Surrogate-model predictions

According to surrogate r2SCAN+rVV10, the rhombohedral Pt₃Te₄(0001)/rosiaite-type PbSb₂O₆(101̄1) interface (remark: this method failed a lab check: work of separation) has a work of separation (WoS) of 0.4 J/m2. According to surrogate r2SCAN+rVV10, Fm-3m Co2MnSi(110) on P63mc PbI2(0001) (remark: this method failed a lab check: work of separation) has a work of separation (WoS) of 0.5 J/m2.